Machine-learning estimates for known or invented materials (not first-principles results):

## Sc2Ge in Pnma
ML-r2SCAN+rVV10 results
bulk elastic modulus: 84 GPa

## Bi2O in Fd-3m, No. 227
ML-r2SCAN results
intrinsic resistivity at 300 K: 75 micro-ohm cm

## Ta3O2N in I4/mmm, No. 139
ML-r2SCAN results
shear modulus: 152 GPa

## Sc2CrTeO8 in Cmmm, No. 65, T = 300 K
ML-r2SCAN results
monoisotopic lattice thermal conductivity: 18.6 W m⁻¹ K⁻¹

## amorphous 31.9Al2O3-18.5La2O3-17.6B2O3-31.9SiO2 (mol%)
ML-r2SCAN with HSE06's shift results
remark: a learned potential made the glass; this method failed a lab check
predicted Tauc bandgap Eg: 6.47 eV

## a-HfO2/crystalline Ti3TaC4 interface
ML-r2SCAN results
remark: a learned potential made the glass
unrelaxed interfacial separation energy per unit area: 1.60 J m⁻²

## Sr3Rh2O6 in I-42m, No. 121
ML-r2SCAN results
ε(0): 16.6

## amorphous 22.4In2O3-43.5ZnO-13.6Ga2O3-20.4SnO2 (mol%)
ML-r2SCAN results
remark: a learned potential made the glass
static relative permittivity εr: 14.4

## amorphous Y77P13Ge10
ML-r2SCAN results
remark: a learned potential made the glass
mass density ρm: 4.66 g cm⁻³

## amorphous Ge49Sn45Ga6 oxide
ML-r2SCAN+rVV10 results
remark: a learned potential made the glass
formation energy: -1.69 eV per atom

## MgBe2Si2(10-11) in P-3m1, No. 164
ML-r2SCAN results
surface formation energy: 0.66 J m⁻²

## Ga4Sb3As in P-43m, No. 215, C incorporated on the Sb sublattice, growth conditions giving the lowest defect formation energy
ML-r2SCAN+rVV10 with HSE06 band edges results
remark: further charges may be stable
midgap formation energy: 1.84 eV